Machine-learning estimates for possibly hypothetical materials.

Formula, Space group, System, Theory, Result
Ag₃Cl₂F₃, Cm, "v_F⁰ center, F-rich", ML-DFT (r2SCAN), E_f (unrelaxed) 2.62 eV
La₃Sc₄Si₆Ir₈Rh₁₀, I4/mmm, -, ML-DFT (r2SCAN), spectral reflectance R(λ) at 550 nm 51.7 %